Estimates for ideal, clean interfaces

We ran surrogate r2SCAN+rVV10 on Cmcm Fe3Al2Si4(010) on I41md NbAs(001) and found that its interfacial work of separation is 4.52 J/m2.
We ran surrogate r2SCAN+rVV10 on 3C-Ag(110) on tetragonal Ta3B2(100) and found that its interfacial work of separation is 2.69 J/m2.
When tetragonal ZrH2(101) on body-centered cubic V(100) is calculated with surrogate r2SCAN+rVV10, the interfacial work of separation is 3.27 J/m2.
We ran surrogate r2SCAN+rVV10 on monoclinic Ni5Ge3(100) on hexagonal C(0001) and found that its interfacial work of separation is 0.59 J/m2.
When orthorhombic Cu2GeTe3(010) on orthorhombic LaInO3(001) is calculated with surrogate r2SCAN+rVV10 (remark: this method failed a lab check: work of separation), the interfacial work of separation is 1.04 J/m2.
We ran surrogate r2SCAN+rVV10 on I-42m Cu2ZnSiTe4(103) on P63mc AlN(0001)A and found that its interfacial work of separation is 1.12 J/m2.
When hexagonal WN(0001) on trigonal BaMg2As2(0001) is calculated with surrogate r2SCAN+rVV10 (remark: this method failed a lab check: work of separation), the interfacial work of separation is 2.19 J/m2.
When tetragonal TiGa3(101) on CsCl-type TiRe(100) is calculated with surrogate r2SCAN+rVV10, the interfacial work of separation is 4.89 J/m2.
When P42/mnm MgF2(110) on P-3m1 CaO2H2(0001) is calculated with surrogate r2SCAN+rVV10, the interfacial work of separation is 0.34 J/m2.
When cubic BP(110) on tetragonal TeO2(101) is calculated with surrogate r2SCAN+rVV10, the interfacial work of separation is 1.12 J/m2.
When hexagonal WC(11-20) on chalcopyrite CuBS2(103) is calculated with surrogate r2SCAN+rVV10 (remark: this method failed a lab check: work of separation), the interfacial work of separation is 2.04 J/m2.
When Fd-3m Ge(110) on P4/nmm NdSF(001) is calculated with surrogate r2SCAN+rVV10, the interfacial work of separation is 0.74 J/m2.
When I4/mcm CuAl2(211) on Pm-3m BaMoO3(111) is calculated with surrogate r2SCAN+rVV10, the interfacial work of separation is 2.41 J/m2.
When tetragonal K2MgH4(001) on cubic K2Se(111) is calculated with surrogate r2SCAN+rVV10, the interfacial work of separation is 0.21 J/m2.
When L12 NbRh3(110) on tetragonal Bi2OS2(001) is calculated with surrogate r2SCAN+rVV10 (remark: this method failed a lab check: work of separation), the interfacial work of separation is 2.37 J/m2.
When hexagonal LiPd(0001) on hexagonal NbSi2(0001) is calculated with surrogate r2SCAN+rVV10, the interfacial work of separation is 3.67 J/m2.
When C49 ZrSi2(010) on defect chalcopyrite ZnIn2Se4(100) is calculated with surrogate r2SCAN+rVV10 (remark: this method failed a lab check: work of separation), the interfacial work of separation is 1.51 J/m2.
We ran surrogate r2SCAN+rVV10 on C49 ZrSi2(001) on face-centered cubic Al(111) and found that its interfacial work of separation is 2.11 J/m2.
We ran surrogate r2SCAN+rVV10 on hexagonal WS2(0001) on SnSe(100) [Pnma] and found that its interfacial work of separation is 0.37 J/m2.
When P63/mmc Nb2AlC(10-10) on P42/mnm TiO2(100) is calculated with surrogate r2SCAN+rVV10 (remark: this method failed a lab check: work of separation), the interfacial work of separation is 1.45 J/m2.
When Rh(001) deposited on S-ended Ti2SC(0001) is calculated with surrogate r2SCAN+rVV10 (remark: this method has passed no lab check, and failed one on pairs that react), the interfacial work of separation is 2.79 J/m2.
We ran surrogate r2SCAN+rVV10 on TiSi2(021) [Cmcm] on tetragonal Y2BiO2(103) and found that its interfacial work of separation is 1.24 J/m2.
We ran surrogate r2SCAN+rVV10 on cubic CoAl2O4(100) on B1 LiF(100) and found that its interfacial work of separation is 0.69 J/m2.
We ran surrogate r2SCAN+rVV10 on WC-type ZrTe(10-10) on monoclinic Pt5Se4(001) and found that its interfacial work of separation is 0.69 J/m2.